1. BeTe(100) [F-43m]/GeTe(100) [Fm-3m]: ML-r2SCAN+rVV10 with HSE06 band edges valence band offset (BeTe relative to GeTe) -0.46 eV
2. NaF(100) [Fm-3m]/MoS2(0001) [R3m]: ML-r2SCAN+rVV10 with HSE06 band edges valence band offset (NaF relative to MoS2) -2.85 eV
3. Li2Te(111) [Fm-3m]/Ba3V2O8(0001) [R-3m]: ML-r2SCAN+rVV10 with HSE06 band edges valence band offset (Li2Te relative to Ba3V2O8) 3.08 eV
4. NaF(100) [Fm-3m]/SiSe2(110) [Ibam]: ML-r2SCAN+rVV10 with HSE06 band edges valence band offset (NaF relative to SiSe2) -2.29 eV
5. SrO(100) [Fm-3m]/Si(100) [Fd-3m], lattice match 2: ML-r2SCAN+rVV10 with HSE06 band edges valence band offset (SrO relative to Si) -2.97 eV
6. LuNbO4(010) [C2/c]/AlN(11-20) [P6_3mc]: ML-r2SCAN+rVV10 with HSE06 band edges valence band offset (LuNbO4 relative to AlN) -1.32 eV
7. Sb2S3(100) [Pnma]/Lu2Sn2O7(110) [Fd-3m]: ML-r2SCAN+rVV10 with HSE06 band edges valence band offset (Sb2S3 relative to Lu2Sn2O7) 2.05 eV
8. AlInP2(100) [P-4m2] [zincblende (110)]/BaCu4S3(011) [Cmcm]: ML-r2SCAN+rVV10 with HSE06 band edges valence band offset (AlInP2 relative to BaCu4S3) -0.36 eV
9. HfO2(10-1) [P2_1/c]/SnO2(101) [P4_2/mnm]: ML-r2SCAN+rVV10 with HSE06 band edges valence band offset (HfO2 relative to SnO2) 0.26 eV
10. TeO2(110) [P4_12_12]/AgI(110) [F-43m]: ML-r2SCAN+rVV10 with HSE06 band edges valence band offset (TeO2 relative to AgI) -1.20 eV
11. Pmc21 AlInN2(110) [wurtzite (10-10)] on F-43m BeTe(110): ML-r2SCAN+rVV10 with HSE06 band edges valence band offset (AlInN2 relative to BeTe) -1.58 eV
12. C(110) [Fd-3m]/Bi2MoO6(120) [Pca2_1]: ML-r2SCAN+rVV10 with HSE06 band edges valence band offset (C relative to Bi2MoO6) 0.96 eV